ML estimates for known or invented materials:

With ML-DFT (r2SCAN), we obtain for HSi2N3 in Cmc21 an average lattice thermal conductivity κL at 300 K without isotope scattering (Boltzmann transport equation, r2SCAN) of 66 W/(m K). Calculations on La2GdGeTeAt3 in P2_1/c (absolute temperature 300 K) with ML-DFT (r2SCAN) yield a lattice thermal conductivity κl in the absence of isotopic disorder of 1.33 W/(m K).